Neural-network predictions for known or invented materials (not first-principles results).

Q: What does ML-r²SCAN+rVV10 with HSE06 band edges give for P63/mmc Sc2O2S(0001) on R-3 ZnTiO3(0001)?
A: The ΔEc (Sc₂O₂S relative to ZnTiO₃) is -0.01 eV.

Q: What does ML-r²SCAN+rVV10 give for Cs₂ReBr₂Cl₄ (I4/mmm, tetragonal)?
A: The separation between the lowest conduction band and the next one of the same spin is 0.03 eV.

Task: estimate the ML-r2SCAN result for BaRh₂Sn (Pmmn, orthorhombic).
Answer: Debye characteristic temperature 196 K

Q: What does ML-r2SCAN give for AgInCr₂O₈ (P3̄m1, trigonal)?
A: The predicted min. direct gap is 2.06 eV.

Task: estimate the ML-r²SCAN+U result for Ta₂V₃SiO₁₂ (Cm, monoclinic).
Answer: Curie-Weiss temperature θCW 55 K

Q: What does ML-r2SCAN give for RuRh₃Pt₁₂ (P4/mmm, tetragonal)?
A: The Im ε_inter at ħω = 5 eV is 4.40.

Task: estimate the ML-r2SCAN result for Sr₂Li₄AlGaRu₄ (P1, triclinic).
Answer: reflectance (λ = 450 nm) 51.9 %

Q: What does ML-r²SCAN+rVV10 give for cubic MgSe (100) covered by triclinic Te₃SeO₈ (001)?
A: The dipole-induced potential shift at the interface is -0.92 eV.

Task: estimate the ML-r²SCAN+rVV10 result for C7H14F2O3 (Pmn21).
Answer: energy separation between the two highest valence bands 0.000 eV

Q: What does ML-r2SCAN give for Fe₅Rh₆Si (Imm2, orthorhombic)?
A: The absolute value of the spin polarization at EF is 50.7 %.

Q: What does ML-r2SCAN give for SRh₆BSb₃ (P6̄m2, hexagonal)?
A: The Im ε_inter at ħω = 1.5 eV is 22.9.

Task: estimate the ML-r2SCAN result for Sr₂Al₃In₆GaAg₄Au₄ (Cmmm, orthorhombic).
Answer: Im ε_inter at ħω = 3 eV 10.7